According to ML-r2SCAN+rVV10, a film of Na (110) on N-ended MoN (11−20) (δ-MoN type) (remark: this method failed a lab check) has a contact angle of 0 degrees.

At the ML-r2SCAN+rVV10 level, Ir(111) on C-ended Ti3AlC(111) (antiperovskite structure) (remark: this method failed a lab check) shows a contact angle of 39 degrees.

According to ML-r2SCAN+rVV10, a film of Pt (111) on IrO2 (100) (rutile type) (remark: this method failed a lab check) has a contact angle of 82 degrees.

At the ML-r2SCAN+rVV10 level, Rh(001) on Pt2Si(101) (ThH2 structure) (remark: this method failed a lab check) shows a contact angle of 80 degrees.

At the ML-r2SCAN+rVV10 level, a film of Pd (001) on Ti-ended TiB2 (0001) (aluminium diboride type) (remark: this method failed a lab check) shows a contact angle of 0 degrees.

At the ML-r2SCAN+rVV10 level, a film of Tl (0001) on Hf-ended SrHfO3 (101) (orthorhombic perovskite type) (remark: this method failed a lab check) shows a contact angle of 68 degrees.

At the ML-r2SCAN+rVV10 level, Cu(111) on NbC(001) (rock salt structure) (remark: this method failed a lab check) shows a contact angle of 73 degrees.

At the ML-r2SCAN+rVV10 level, a film of Zn (0001) on ReB2 (10−10) (rhenium diboride type) (remark: this method failed a lab check) shows a contact angle of 0 degrees.

At the ML-r2SCAN+rVV10 level, a film of Ir (001) on Si-ended La2SiO5 (010) (X1 oxyorthosilicate type) (remark: this method failed a lab check) shows a contact angle of 131 degrees.

According to ML-r2SCAN+rVV10, Ba(110) on TiSi2(010) (C54 structure) (remark: this method failed a lab check) has a contact angle of 0 degrees.

According to ML-r2SCAN+rVV10, a film of Sr (111) on VN (001) (rock salt type) (remark: this method failed a lab check) has a contact angle of 0 degrees.

At the ML-r2SCAN+rVV10 level, a film of CoAl (110) on Li2O (111) (antifluorite type) (remark: this method failed a lab check) shows a contact angle of 142 degrees.